Machine-learning estimates, not calculations

ML-predicted HSE06 predicts that the first-neighbour pair formed by the I-on-O substitution and Sn on the Hf sublattice in monoclinic HfO2 (space group P21/c) has a binding energy (positive if they attract) (I_O(+1) + Sn_Hf(-2) → I_O–Sn_Hf(-1)) of 1.22 eV.